Properties predicted by machine learning for materials that may not exist (not simulated directly).

With ML-DFT-r2SCAN, we obtain for Pd5In (Cmmm) a plasma frequency of 4.83 eV.
With ML-DFT-r2SCAN, we obtain for Zr3Nb2Te6 (P4/mbm) a plasma frequency of 1.86 eV.
With ML-DFT-r2SCAN, we obtain for Sc4Pd3Pt2 (C2/m) a plasma frequency of 3.89 eV.
Calculations on Yb9GaCo4MoIr6 (P-3m1) with ML-DFT-r2SCAN yield a plasma frequency of 1.63 eV.
With ML-r2SCAN+rVV10, we obtain for Ag2HgSnSe4 (Pmm2) a plasma frequency of 0.43 eV.
With ML-DFT-r2SCAN, we obtain for Ag3Au3In (Ama2) a plasma frequency of 6.97 eV.
With ML-DFT-r2SCAN, we obtain for MgNi2In2 (Pmmn) a plasma frequency of 5.58 eV.
With ML-DFT-r2SCAN, we obtain for Ti12Mn2CuP5 (P4mm) a plasma frequency of 2.23 eV.
With ML-DFT-r2SCAN, we obtain for SrMg6In15Ni9Rh3 (P-3m1) a plasma energy in r2SCAN of 4.04 eV.
Calculations on Sr2Ca3LaSi12 (C2/m) with ML-DFT-r2SCAN yield a plasma frequency of 2.74 eV.
With ML-DFT-r2SCAN, we obtain for Sr3V2Sn4 (C2/m) a plasma frequency of 1.35 eV.
With ML-DFT-r2SCAN, we obtain for Ba5Sr2Ta12Cr10Si2 (P-1) a plasma frequency of 1.52 eV.
Calculations on LaPtGe (P-6m2) with ML-DFT-r2SCAN yield a plasma frequency of 4.18 eV.
Calculations on In2Zn7 (R-3m) with ML-DFT-r2SCAN yield a plasma frequency of 7.06 eV.
Calculations on Y2Cr3Fe3Co2B8 (P4/mmm) with ML-DFT-r2SCAN yield a plasma frequency of 2.02 eV.
Calculations on Se2Cu2Au (Cmmm) with ML-DFT-r2SCAN yield a plasma frequency of 3.57 eV.